Estimates, from a fitted model

# ML-estimated volume per atom V₀ [Å³]; ML-estimated Debye temperature [K]
AuTeI₇: 40.6 101
HoSeF: 20.8 274
LiCrC₄H₆O₂F₄: 10.39 319
EuMn₂Si₂: 17.89 390
Na₃Sb₂N₂O₆F₇: 13.79 260
TiCr2GaC2: 11.07 596
CuAs₂H₈CN₂O₅: 10.04 317
Ho₂Ta: 26.0 193